Estimated by a model fitted to DFT

SiC, mobile interstitial As in the 0 charge state, 3C / surrogate r2SCAN / migration barrier 1.73 eV